Learned estimates of DFT results for known or invented materials (not simulated directly).

* YScSn [Pnma], Sc and Sn on each other's sites, charge: 0: ML-r²SCAN close anti-site pair energy 2.2 eV